Machine-learning estimates, not calculations

- bixbyite In2O3, Ti at a site normally held by In in the first coordination shell of a single Li atom replacing In: estimated HSE06 energy released by the reaction Li_In(0) + Ti_In(+1) → Li_In–Ti_In(+1) 0.35 eV
- wurtzite AlN, Zn_Al-Co_i complex: estimated HSE06 binding energy for Zn_Al(-1) + Co_i(0) → Zn_Al–Co_i(-1) 0.38 eV
- InGaZnO4 (P2/m), nearest-neighbour configuration of the Nb-on-Ga substitution and Nb on the Ga sublattice, an ordered alloy: ML-estimated HSE06 complex binding energy with E_F at the valence band's top -0.91 eV
- zinc-blende GaAs, Cl on As's site next to a vacancy of As: ML-predicted HSE06 E_B (neutral) 1.4 eV
- β-Si3N4 (P63/m), single Li atom replacing Si adjacent to the N vacancy: ML-HSE06 binding energy (positive if they attract) (Li_Si(0) + v_N(+1) → Li_Si–v_N(+1)) 3.33 eV
- monoclinic HfO2 (P21/c), Cd on Hf's site next to a vacancy of Hf: ML-predicted HSE06 binding energy (positive if they attract) (Fermi level at the conduction band's bottom) -1.3 eV
- diamond (C), Cl at an interstitial site with the Li_i defect as its nearest neighbour: ML-predicted HSE06 binding energy (Fermi level at the valence band's top) 0.05 eV
- cubic BAs (F-43m), nearest-neighbor pair of a C_i interstitial and a nitrogen atom occupying an arsenic site: ML-predicted HSE06 binding energy of the +1 complex 1.93 eV
- HfZrO4 (Pc), Zn replacing a Hf atom next to the Zr vacancy, an ordered alloy: estimated HSE06 binding energy (positive if they attract) (Fermi level at mid-gap) -0.77 eV
- wurtzite ZnO (P63mc), Zn occupying one O site in the first coordination shell of Cl occupying one O site: ML-HSE06 binding energy associated with Cl_O(+1) + Zn_O(+1) → Cl_O–Zn_O(+2) -0.11 eV
- wurtzite BeO, N on O's site next to P on O's site: ML-estimated HSE06 energy released by the reaction N_O(-1) + P_O(-1) → N_O–P_O(-2) -0.49 eV
- β-Ga2O3, As_O-Ge_Ga pair: ML-HSE06 binding energy for As_O(-1) + Ge_Ga(+1) → As_O–Ge_Ga(0) 0.77 eV
- Si2N2O (Cmc21), first-neighbour pair formed by Cd substituting for Si and a vacancy left by a missing O atom: ML-predicted HSE06 binding energy (Fermi level at the valence band's top) 1.95 eV
- 2H-WSe2, As at a W site next to an extra, interstitial Li atom: estimated HSE06 binding energy (positive if they attract) (Fermi level at mid-gap) 0.55 eV
- h-BN (P63/mmc), Ta on the B sublattice directly beside a single O interstitial: estimated HSE06 binding energy (positive if they attract) (Ta_B(+1) + O_i(0) → Ta_B–O_i(+1)) 2.77 eV
- diamond-cubic Ge (Fd-3m), Al_Ge substitutional defect immediately neighbouring Mg occupying one Ge site: surrogate HSE06 binding energy (positive if they attract) (Al_Ge(-1) + Mg_Ge(-2) + h⁺ → Al_Ge–Mg_Ge(-2)) -0.45 eV
- hexagonal La2O3 (P-3m1), B at a La site next to a vacant O site: surrogate HSE06 pair binding energy (B_La(0) + v_O(0) → B_La–v_O(0)) 0.38 eV
- rutile SnO2, Zn on the Sn sublattice and the Ti_Sn substitutional defect side by side: surrogate HSE06 complex binding energy, Ti_Sn(0) + Zn_Sn(-1) → Ti_Sn–Zn_Sn(-1) 0.63 eV
- low quartz (SiO2), Al on Si's site next to Ba on Si's site: ML-predicted HSE06 binding energy for all-neutral constituents 1.81 eV
- zinc-blende CdTe, 1NN complex of a single Be atom replacing Cd with Cl substituting for Te: estimated HSE06 binding energy evaluated at the valence band's top -0.03 eV
- Si-I, interstitial F next to interstitial Ni: ML-estimated HSE06 charge-neutral pair binding energy 0.21 eV
- alpha-Al2O3, Na occupying one Al site next to one F atom in an interstitial position: ML-estimated HSE06 Fermi-level-dependent binding energy at mid-gap -0.21 eV
- In0.5Ga0.5As, with In and Ga in alternate (001) planes (the real alloy is mostly random), first-neighbour pair formed by interstitial Li and substitutional Zr on the In site: surrogate HSE06 binding energy for Zr_In(+1) + Li_i(+1) → Zr_In–Li_i(+2) -0.32 eV
- 4H-SiC (P63mc), Si at a C site paired with a C vacancy: ML-estimated HSE06 stabilization energy of the pair in Si_C(0) + v_C(-1) → Si_C–v_C(-1) 1.37 eV
- zinc-blende GaSb, nearest-neighbour pair of B on the Ga sublattice and substitutional Sr on the Ga site: estimated HSE06 binding energy (positive if they attract) (Fermi level at the valence band's top) 0.29 eV
- wurtzite GaN, interstitial oxygen beside manganese on the gallium site: estimated HSE06 charge-neutral pair binding energy 0.94 eV
- zinc-blende InP, Mg at a site normally held by In next to As occupying one In site: surrogate HSE06 charge-conserving binding energy for As_In(+1) + Mg_In(-1) → As_In–Mg_In(0) 0.35 eV
- alpha-quartz GeO2, Li atom occupying a Ge site paired with a Na atom at an interstitial site: estimated HSE06 neutral complex dissociation energy 5.65 eV
- molybdenite (MoS2) (P63/mmc), substitutional germanium on the molybdenum sublattice beside fluorine on the sulfur site: estimated HSE06 neutral binding energy 1.34 eV
- monoclinic ZrO2 (P21/c), C replacing a Zr atom paired with an extra, interstitial F atom: estimated HSE06 binding energy (positive if they attract) (Fermi level at the host's own trapped hole's level) 0.81 eV
- zinc-blende AlAs, Hf_Al-Hf_Al pair: surrogate HSE06 pair binding energy (Hf_Al(+1) + Hf_Al(+1) → Hf_Al–Hf_Al(+2)) -0.25 eV
- fluorite CeO2, Ge_Ce-Sc_Ce complex: ML-estimated HSE06 defect-pair binding energy for Ge_Ce(+1) + Sc_Ce(+1) → Ge_Ce–Sc_Ce(+2) 0.6 eV